Machine-learning estimates, not calculations

3C-SiC (F-43m), Al on Si's site next to Zn on Si's site | ML-HSE06 hybrid DFT (remark: shallow levels aren't counted) | (0/-) acceptor level above the valence band: 0.38 eV
wurtzite gallium mononitride, Mo(Ga)–Be(i) pair | surrogate HSE06 hybrid DFT (remark: shallow levels aren't counted) | (+/0) donor level above the valence band: 3.13 eV